Surrogate-model predictions

[ML-estimated r²SCAN+rVV10] film of Pa(110) (I4/mmm) on La2BiO2(103) (I4/mmm): W_sep = 2.12 J/m^2
[ML-estimated r²SCAN+rVV10] interface between Ni(111) and rock salt-structured CaO(110) (remark: this method failed a lab check: a work of adhesion's change between two substrates): W_sep = 1.71 J/m^2
[ML-estimated r²SCAN+rVV10] film of PtTe2(0001) (P-3m1) on PtSi(011) (Pnma): W_sep = 1.01 J/m^2
[ML-estimated r²SCAN+rVV10] film of Lu2WO6(001) (P2/c) on CaCl2(010) (Pnnm): W_sep = 1.17 J/m^2
[ML-estimated r²SCAN+rVV10] film of Gd2BiO2(101) (I4/mmm) on Ti2GaC(0001) (P63/mmc): W_sep = 2.94 J/m^2
[ML-estimated r²SCAN+rVV10] R-3m Ca2AsI(10-11) on F-43m AlP(110): W_sep = 0.53 J/m^2
[ML-estimated r²SCAN+rVV10] film of SrPd2(111) (Fd-3m) on FeP2(010) (Pnnm) (remark: this method failed a lab check: work of separation): W_sep = 2.45 J/m^2
[ML-estimated r²SCAN+rVV10] film of ZnIn2Te4(100) (I-4) on Cu2O(110) (Pn-3m): W_sep = 0.75 J/m^2
[ML-estimated r²SCAN+rVV10] film of Ge(111) (Fd-3m) on UO2F2(0001) (R-3m): W_sep = 0.96 J/m^2
[ML-estimated r²SCAN+rVV10] P63/mmc VP(10-10) on R-3m NaN3(11-20) (remark: this method failed a lab check: work of separation): W_sep = 0.27 J/m^2
[ML-estimated r²SCAN+rVV10] Na(110) on Sc2Si2O7(110) (thortveitite structure) (remark: this method failed a lab check: a work of adhesion's change between two substrates): W_sep = 0.53 J/m^2
[ML-estimated r²SCAN+rVV10] film of SiSe2(010) (Ibam) on Li3NbO4(100) (I-43m): W_sep = 0.27 J/m^2
[ML-estimated r²SCAN+rVV10] film of BP(100) (F-43m) on BeF2(10-11) (P3121): W_sep = 1.3 J/m^2
[ML-estimated r²SCAN+rVV10] film of Co2FeSi(110) (Fm-3m) on Sn(100) (I41/amd): W_sep = 2.32 J/m^2
[ML-estimated r²SCAN+rVV10] film of VRh3(110) (Pm-3m) on CoF2(100) (P42/mnm) (remark: this method failed a lab check: work of separation): W_sep = 1.73 J/m^2
[ML-estimated r²SCAN+rVV10] film of Cr3Si(100) (Pm-3n) on InBi(001) (P4/nmm): W_sep = 1.89 J/m^2